Estimated by a model fitted to DFT

With ML-HSE06, we obtain for a complex of Lu substituting for Hf and a Mg_Hf substitution in monoclinic HfO2 (P21/c) a binding energy (positive if they attract) (Lu_Hf(0) + Mg_Hf(+1) → Lu_Hf–Mg_Hf(+1)) of 0.76 eV.